Machine-learning estimates, not calculations

ML-predicted r2SCAN+rVV10 gives orthorhombic YGe3(010)/cubic InAs(100) (remark: this method failed a lab check: work of separation) an ideal work of separation (W_sep) of 1.92 J/m2.

ML-predicted r2SCAN+rVV10 gives P-4m2 AlInAs2(112) [zincblende (110)] on Pm-3m BaSnO3(110) an ideal work of separation (W_sep) of 1.63 J/m2.

ML-predicted r2SCAN+rVV10 gives R-3 Pd20Te7(11-20) on R-3 BiI3(0001) (remark: this method failed a lab check: work of separation) an ideal work of separation (W_sep) of 0.59 J/m2.

ML-predicted r2SCAN+rVV10 gives tetragonal Sn(100)/hexagonal CuScO2(10-10) (remark: this method failed a lab check: work of separation) an ideal work of separation (W_sep) of 0.55 J/m2.

ML-predicted r2SCAN+rVV10 predicts that cubic YB6(111)/orthorhombic MgGeN2(010) (remark: this method failed a lab check: work of separation) has an ideal work of separation (W_sep) of 2.12 J/m2.

ML-predicted r2SCAN+rVV10 gives hexagonal Sr(10-11)/rhombohedral RbLuSe2(10-11) (remark: this method failed a lab check: work of separation) an ideal work of separation (W_sep) of 0.49 J/m2.

ML-predicted r2SCAN+rVV10 predicts that cubic DyH2(111)/hexagonal ZrTe(10-10) has an ideal work of separation (W_sep) of 1.1 J/m2.

ML-predicted r2SCAN+rVV10 gives cubic Rb2Se(111)/rhombohedral Ga2O3(0001) an ideal work of separation (W_sep) of 0.79 J/m2.